Machine-learning estimates (not first-principles results).

When MgSe₂Zn [I4̄2d] is calculated with ML-HSE06, the ion-clamped dielectric constant is 5.04.
When Bi₂PbS₄ [Pnma] is calculated with ML-r2SCAN, the ion-clamped dielectric constant is 12.7.
We ran ML-r2SCAN on BiO₄V [Pbcn] and found that its high-frequency dielectric constant ε∞ (r2SCAN) is 5.64.
When H₁₀InNiO₁₄Sb₆ [C2/m] is calculated with ML-HSE06, the ion-clamped dielectric constant is 3.92.
When AuGaS₂ [Pc] is calculated with ML-r2SCAN, the ion-clamped dielectric constant is 6.50.
We ran ML-HSE06, on the structure from r2SCAN+U on GaLiNi₂O₈Os₂ [Imm2] and found that its ion-clamped dielectric constant is 5.40.
We ran ML-r2SCAN on Ge₂H₇P₂ [P1̄] and found that its high-frequency dielectric constant ε∞ (r2SCAN) is 3.57.
We ran ML-r2SCAN on BF₃ [Im3̄] and found that its high-frequency dielectric constant ε∞ (r2SCAN) is 1.86.
We ran ML-HSE06 on GaO₁₆SbTi₂W₂Zn₂ [C2/m] and found that its ion-clamped dielectric constant is 4.79.
When Ba₂HO₉Ta₃ [P2₁/m] is calculated with ML-HSE06, the ion-clamped dielectric constant is 4.18.
When AsBiGaO₁₀SbSn [P1̄] is calculated with ML-HSE06, the ion-clamped dielectric constant is 4.37.
When Cd3(TeO3)2Cl2 [P-1] is calculated with ML-HSE06, on the structure from r2SCAN, the high-frequency dielectric constant (HSE06) is 3.62.
When Nb₂O₆Sr [C2/c] is calculated with ML-r2SCAN, the high-frequency dielectric constant ε∞ (r2SCAN) is 4.53.
We ran ML-r2SCAN on BrLa₂O₄Sm [P4/mmm] and found that its ion-clamped dielectric constant is 4.11.
When columbite-type CdO₆V₂ is calculated with ML-r2SCAN, the ion-clamped dielectric constant is 6.10.
We ran ML-HSE06 on YLuGe3O9 [Cm] and found that its ion-clamped dielectric constant is 3.44.
When BAsO4 [Cmmm] is calculated with ML-r2SCAN+U and HSE06, the ion-clamped dielectric constant is 3.70.
When Ga(H2PO4)3 [R3c] is calculated with ML-r2SCAN, the ion-clamped dielectric constant is 2.33.
We ran ML-r2SCAN and r2SCAN+rVV10 on F₅PdTl₂ [R3̄] and found that its ion-clamped dielectric constant is 4.18.
We ran ML-r2SCAN on CdMg₃Se₄ [P4̄3m] and found that its high-frequency dielectric constant ε∞ (r2SCAN) is 4.66.
We ran ML-r2SCAN on Fe3Zr2TiO9 [Cm] and found that its ion-clamped dielectric constant is 5.55.
When ScTaO4 [P21212] is calculated with ML-r2SCAN, the high-frequency dielectric constant ε∞ (r2SCAN) is 4.89.
We ran ML-r2SCAN on In3Al8BN12 [Pm] and found that its high-frequency dielectric constant ε∞ (r2SCAN) is 4.83.
When SSn₄Te₃ [P1̄] is calculated with ML-r2SCAN, the high-frequency dielectric constant ε∞ (r2SCAN) is 21.4.
When Ca₃Mg₃O₉Rb₂Sn₂ [R3̄m] is calculated with ML-HSE06, the ion-clamped dielectric constant is 3.74.
We ran ML-r2SCANh on Cd₂GeO₄ [Pbca] and found that its ion-clamped dielectric constant is 3.74.
When CuAs2F12 [P-1] is calculated with ML-HSE06, the ion-clamped dielectric constant is 2.13.
We ran ML-r2SCAN on Na3AgMoO5 [C2] and found that its high-frequency dielectric constant ε∞ (r2SCAN) is 3.85.
We ran ML-HSE06 on Bi5GaSi6O21 [C2] and found that its ion-clamped dielectric constant is 3.62.
When Al2Zn3Ga4S12 [P-1] is calculated with ML-r2SCAN and PBEsol+U, the ion-clamped dielectric constant is 5.60.
We ran ML-HSE06 on CdSe₅Zn₄ [P3m1] and found that its ion-clamped dielectric constant is 5.97.
When CsHN₂Th [P2₁2₁2₁] is calculated with ML-r2SCAN and r2SCAN+rVV10, the ion-clamped dielectric constant is 4.90.